GaLu3O6 [P-1], Ga vacancy, in the growth that favours it most; ML-r2SCAN with HSE06 band edges (remark: further charges may be stable); formation energy with Fermi level in mid gap: 3.02 eV